Machine-learning estimates (not first-principles results):

Within ML-r2SCAN, Nb₃Ga₂ [No. 162] is found to have a phonon-limited resistivity at 300 K of 25 μΩ cm.
SrVO₃ [No. 62] was studied in ML-r2SCAN, where its phonon-limited resistivity at 300 K equals 41 μΩ cm.
FeRh₂Pt₈ [No. 12] was studied in ML-r2SCAN, where its phonon-limited resistivity at 300 K equals 30 μΩ cm.
Mn₃Ir₃PdPt₂S₃ [No. 71] was studied in ML-r2SCAN, where its phonon-limited resistivity at 300 K equals 70 μΩ cm.
CaBa₄Cd₃ [No. 47] was studied in ML-r2SCAN, where its phonon-limited resistivity at 300 K equals 60 μΩ cm.
BaPtGe3 [I4mm] was studied in ML-PBEsol + spin-orbit coupling, where its phonon-limited resistivity at 300 K equals 22 μΩ cm.
Within ML-r2SCAN, Ca2Hf7AlSi22 [I4/mmm] is found to have a phonon-limited resistivity at 300 K of 28 μΩ cm.
Sc₃Ni₈Ag [No. 167] was studied in ML-r2SCAN, where its phonon-limited resistivity at 300 K equals 26 μΩ cm.
Within ML-r2SCAN, YCoCu₁₅ReSi₅ [No. 160] is found to have a phonon-limited resistivity at 300 K of 43 μΩ cm.
Within ML-PBEsol + spin-orbit coupling, SrCaPd₄Ge₂ [No. 65] is found to have a phonon-limited resistivity at 300 K of 22 μΩ cm.
Within ML-PBEsol + spin-orbit coupling, Mn5Fe12Ge4B3 [I-4] is found to have a phonon-limited resistivity at 300 K of 99 μΩ cm.
Within ML-PBEsol, ScFeB4 [Pbam] is found to have a phonon-limited resistivity at 300 K of 38 μΩ cm.
Within ML-r2SCAN, Ir₂NbSi [No. 63] is found to have a phonon-limited resistivity at 300 K of 49 μΩ cm.
Within ML-r2SCAN, FeNi₂ [No. 139] is found to have a phonon-limited resistivity at 300 K of 2.4 μΩ cm.
MnRe [No. 221] was studied in ML-r2SCAN, where its phonon-limited resistivity at 300 K equals 18 μΩ cm.
Mo2Ir5Pd [Amm2] was studied in ML-r2SCAN, where its phonon-limited resistivity at 300 K equals 28 μΩ cm.
Within ML-r2SCAN, AgCu2Sb2 [I4/mmm] is found to have a phonon-limited resistivity at 300 K of 15 μΩ cm.
Within ML-r2SCAN, HfZr2Si2 [Pm-3m] is found to have a phonon-limited resistivity at 300 K of 48 μΩ cm.
Within ML-PBEsol, Ge5B6 [Cmmm] is found to have a phonon-limited resistivity at 300 K of 13 μΩ cm.
Nb₉Ga₁₅Ge₄ [No. 83] was studied in ML-PBEsol, where its phonon-limited resistivity at 300 K equals 50 μΩ cm.
Mg₄ZrAu₅ [No. 123] was studied in ML-PBEsol, where its phonon-limited resistivity at 300 K equals 12 μΩ cm.
Within ML-PBEsol, YPd [No. 63] is found to have a phonon-limited resistivity at 300 K of 15 μΩ cm.
NbNi6Ge [P-6m2] was studied in ML-PBEsol, where its phonon-limited resistivity at 300 K equals 37 μΩ cm.
Ga₄CuGe₃ [No. 25] was studied in ML-r2SCAN, where its phonon-limited resistivity at 300 K equals 25 μΩ cm.